Neural-network predictions (not calculations)

TaRhCo₂ (P4/mmm) was studied in ML-r2SCAN meta-GGA, where its plasma frequency equals 4.24 eV.
CaCrCuAs2 (Immm) was studied in ML-r2SCAN meta-GGA, where its plasma frequency equals 2.62 eV.
Within ML-r2SCAN meta-GGA, Sc₄ZrN₂ (Immm) is found to have a plasma frequency of 2.65 eV.
ZnGe₂P₃C₃N (Cm) was studied in ML-r2SCAN meta-GGA, where its unscreened plasma frequency ωp from the r²SCAN functional equals 1.42 eV.
Within ML-r2SCAN+rVV10, Sc₅IrTe₄ (I4/mmm) is found to have a plasma frequency of 2.72 eV.
Ba2La10Mn3Te9 (R-3m) was studied in ML-r2SCAN+rVV10, where its plasma frequency equals 1.55 eV.
Sr₁₀MnTl₆V₅ (P6̄m2) was studied in ML-r2SCAN meta-GGA, where its plasma frequency equals 1.48 eV.
CaY₂Ir₉ (R3̄m) was studied in ML-r2SCAN meta-GGA, where its plasma frequency equals 3.07 eV.
ScCoOC (P4/nmm) was studied in ML-r2SCAN meta-GGA, where its plasma frequency equals 3.34 eV.
Within ML-r2SCAN meta-GGA, AgPd₃S₄ (P4₂/m) is found to have a plasma frequency of 1.33 eV.
Within ML-r2SCAN meta-GGA, Pd2Pt8Ga (C2/m) is found to have a plasma frequency of 3.56 eV.
Within ML-r2SCAN meta-GGA, ScZn₄Ga₂ (Cmmm) is found to have a plasma frequency of 5.90 eV.
Within ML-r2SCAN+rVV10, SrAgPtSb₂ (I4/mmm) is found to have a plasma frequency of 3.89 eV.
BaAg2MgIn (Imm2) was studied in ML-r2SCAN meta-GGA, where its plasma frequency equals 4.59 eV.
Hf₆Ga₅Ag (Cmmm) was studied in ML-r2SCAN meta-GGA, where its plasma frequency equals 4.24 eV.
Within ML-r2SCAN meta-GGA, BaMg9Cd2 (I41/amd) is found to have a plasma frequency of 3.03 eV.